README: all listed values are machine-learned estimates of what the stated method would give and should not be cited as calculations or measurements. Some random noise has been added.

The ML-estimated r2SCAN prediction for the relaxed work of separation (impurity left on the energetically preferred surface) of an interface holding an amount of P equivalent to 0.50 ML between Ag(111) and WSi2(001) (molybdenum disilicide structure) (remark: not checked against measurements) is 0.6 J/m2.
If you need the relaxed separation work for Pd(001) on delafossite-type PdCoO2(01-12) with 1 ML of S between them (remark: this method has passed no lab check, and failed one on pairs that react), ML-estimated r2SCAN+rVV10 gives 1.34 J/m2.
Evaluating the relaxed separation work for an overlayer of Sn(100) on FeB-type TiSi(210) with 8.9e14 atoms/cm² of H at the buried interface (remark: not checked against measurements) with ML-estimated r2SCAN gives 0.54 J/m².
Result for Ca(111) on C-ended tungsten carbide-type WC(0001) with 8.4e14 atoms/cm² of Cl where the two meet (remark: not checked against measurements), ML-estimated r2SCAN level, relaxed work of separation (cost per unit area of detaching the film, with the impurity on the more favourable face): 4.3 J/m2.
The ML-estimated r2SCAN functional places the work of separation for an overlayer of Pt(111) on wurtzite-type ZnO(11-20) with 2.3 C atoms per square nanometre at the buried interface (remark: not checked against measurements) at about 1.27 J/m2.
The ML-estimated r2SCAN prediction for the relaxed separation work (lower of the values for leaving the impurity on the film or on the substrate) of the interface between W(110) and V-ended A15-type V3Si(001) containing H at a coverage of 3/4 ML (remark: not checked against measurements) is 3.1 J/m².
Within ML-estimated r2SCAN+rVV10, the relaxed work of separation (cost per unit area of detaching the film, with the impurity on the more favourable face) for Bi(0001)/Ta2Si(101) (CuAl2 structure) with an amount of S equivalent to 1.14 ML between film and substrate (remark: this method has passed no lab check, and failed one on pairs that react) comes to about 0.6 J/m2.
We report the ML-estimated r2SCAN relaxed adhesion energy (work per area to split the interface, minimized over which surface keeps the impurity) for Ba(110)/MgSiN2(100) (β-NaFeO2 structure) with 3.1 atoms/nm² of C between film and substrate (remark: not checked against measurements) as 1.2 J/m².
Estimated relaxed separation work (lower of the values for leaving the impurity on the film or on the substrate) for Cd(0001) bonded to baddeleyite-type ZrO2(111) with 12.8 C atoms per square nanometre in between (remark: not checked against measurements) (ML-estimated r2SCAN): 0.39 J/m².
ML-estimated r2SCAN+rVV10 | Mo2C(111) (ζ-Fe2N structure) covered first with Si at 7.5 atoms per nm² and then with TiN(001) (remark: this method has passed no lab check, and failed one on pairs that react) | relaxed work of separation (cost per unit area of detaching the film, with the impurity on the more favourable face) | 1.4 J/m2
In this work, the interfacial work of separation (both surfaces relaxed, impurity retained by the one that binds it more strongly) for the Cu(111)/Ti-ended aluminium diboride-type TiB2(0001) stack with F at an areal density of 12.6 nm^-2 between the layers (remark: this method has passed no lab check, and failed one on pairs that react) at the ML-estimated r2SCAN+rVV10 level is 0.4 J/m2.
Question: For Ag(001) on IrO2(101) (rutile structure) with Cr at a dose of 7.1e14 cm^-2 between them (remark: not checked against measurements), what is the interfacial work of separation (both surfaces relaxed, impurity retained by the one that binds it more strongly) in ML-estimated r2SCAN? Answer: about 1.7 J/m2.
Going by ML-estimated r2SCAN+rVV10, the relaxed separation work (lower of the values for leaving the impurity on the film or on the substrate) for Ce(001) deposited over 5.7 atoms/nm² of Mn on anti-CdI2-type Ta2C(01-11) (remark: this method has passed no lab check, and failed one on pairs that react) should be about 3.5 J/m².
With the ML-estimated r2SCAN+rVV10 functional, the work of separation for the Ru(0001)/rutile-type TiO2(110) boundary decorated with Mg at a dose of 1.0e15 cm^-2 (remark: this method failed a lab check: a work of adhesion's change between two substrates) works out to about 2.88 J/m2.
Note on Ba(110) on VC(110) (rock salt structure) with 11.0 atoms/nm² of Cr between them (remark: this method has passed no lab check, and failed one on pairs that react): relaxed adhesion energy (work per area to split the interface, minimized over which surface keeps the impurity) with ML-estimated r2SCAN+rVV10 is 1.69 J/m².
Evaluating the relaxed adhesion energy (work per area to split the interface, minimized over which surface keeps the impurity) for In(101) deposited over 0.75 ML of N on Mo-ended Mo2B(001) (CuAl2 structure) (remark: not checked against measurements) with ML-estimated r2SCAN gives about 0.83 J/m².
System: Cr(110) deposited over F at 3.8 atoms per nm² on VSi-ended A15-type V3Si(001) (remark: this method has passed no lab check, and failed one on pairs that react); functional: ML-estimated r2SCAN+rVV10; impurity-modified work of separation: 3.0 J/m2.
Based on ML-estimated r2SCAN, the separation energy per unit area (after relaxation, impurity kept on the side that minimizes the energy) for the Sn(100)-on-Al2O3(100) (β-gallia structure) interface carrying O at 1/3 monolayer coverage (remark: not checked against measurements) is estimated at 0.6 J/m2.
